All results below come from a machine-learned surrogate that estimates what the named method would give; none is a calculation or measurement. Some random noise has been added.

For reference, the ML-HSE06 binding energy for a single C atom replacing Se immediately neighbouring a single Sb atom replacing Se in monolayer MoSe2 (remark: all defects neutral) is 1.3 eV.
Based on ML-HSE06, the neutral-pair binding energy for the Nb interstitial trapped at a vacant As site in In0.5Ga0.5As, with In and Ga in alternate (001) planes (the real alloy is mostly random) is estimated at 2.03 eV.
Within ML-HSE06, the binding energy for Cu on the B sublattice adjacent to Se on the N sublattice in BN (F-43m) (remark: all defects neutral) comes to 4.42 eV.
Our ML-HSE06 estimate of the neutral complex binding energy for S substituting for P as a nearest neighbour of substitutional N on the P site in zinc-blende GaP is 1.1 eV.
For an extra Ru atom between lattice sites and one Sb atom in place of a host As atom in adjacent positions in the zinc-blende BAs lattice, the ML-HSE06 neutral-pair binding energy is 0.29 eV.
With ML-HSE06, the defect binding energy (pair and separate parts all uncharged, positive means bound) for the first-neighbour pair formed by Bi occupying one O site and the H-on-O substitution in hafnon, HfSiO4 is 0.40 eV.
Estimated association energy (energy released on pairing, with all species neutral) for a pair of adjacent defects in HfSiO4 (I41/amd) comprising Mo at an interstitial site and an interstitial Na atom (ML-HSE06): about 0.7 eV.
Estimated pairing energy (isolated neutral defects minus neutral pair, positive if bound) for a single Bi atom replacing Sn as a nearest neighbour of interstitial C in litharge-type SnO (ML-HSE06): 0.3 eV.
In the case of Be on a host lattice site and an interstitial Zn atom on neighbouring sites in diamond (remark: all defects neutral), the pair binding energy from ML-HSE06 is 8.8 eV.
Property: neutral-pair binding energy; system: an extra W atom between lattice sites and vanadium substituting for In on neighbouring sites in zinc-blende InP; ML-HSE06 value: about 1.28 eV.
Note on ZnTe (F-43m) with H at a site normally held by Te sitting right next to C on the Zn sublattice: pair dissociation energy (energy needed to split the neutral pair into isolated neutral defects) with ML-HSE06 is 1.7 eV.
Entry for ZnTe (F-43m) with an extra Cr atom between lattice sites sitting right next to a single Co interstitial: ML-HSE06 defect binding energy (pair and separate parts all uncharged, positive means bound) = 1.82 eV.
ML-HSE06 neutral-pair binding energy for P at a site normally held by As directly beside one Sb atom in place of a host B atom in zinc-blende BAs: 1.24 eV.
Applied to P substituting for O as a nearest neighbour of Br occupying one O site in bixbyite In2O3, ML-HSE06 gives the complex binding energy (sum of the two neutral formation energies minus that of the neutral pair) as 0.5 eV.
Modelling substitutional N on the O site immediately neighbouring a single C interstitial in cuprite Cu2O with ML-HSE06, one finds that the neutral complex binding energy is 1.53 eV.
Note that the ML-HSE06 defect-defect binding energy for an interstitial Sc atom in the first coordination shell of Bi on the In sublattice in zinc-blende InP (remark: all defects neutral) is 0.63 eV.
Entry for CaF2 with the Ca monovacancy sitting right next to a single Ba atom replacing Ca: ML-HSE06 neutral binding energy (referenced to the two isolated neutral defects, positive if pairing is favoured) = 0.6 eV.
ML-HSE06 binding energy (separated minus paired, all defects neutral) for a defect pair in AlAs (F-43m) with the Se-on-As substitution next to the Nb-on-Al substitution: about 0.8 eV.
